Estimates for ideal, clean interfaces

{"compound": "NiB (010) [Cmcm]/KTbS2 (0001) [R-3m] stack", "method": "ML-estimated r2SCAN+rVV10", "remark": "this method failed a lab check: work of separation", "work of separation [J/m²]": 0.34}
{"compound": "InSb (100) [F-43m]/FeF2 (001) [P42/mnm] stack", "method": "ML-estimated r2SCAN+rVV10", "work of separation [J/m²]": 0.9}
{"compound": "Ir (111) [Fm-3m]/IrO2 (100) [P42/mnm] stack", "method": "ML-estimated r2SCAN+rVV10", "work of separation [J/m²]": 2.63}
{"compound": "InAs (110) [F-43m]/AgGaSe2 (101) [I-42d] stack", "method": "ML-estimated r2SCAN+rVV10", "work of separation [J/m²]": 0.58}